the barium lead oxide Ba₂PbO₃ (P-1, triclinic) was studied in ML-DFT (r2SCAN), where its minimum lattice thermal conductivity equals 0.457 W/(m K).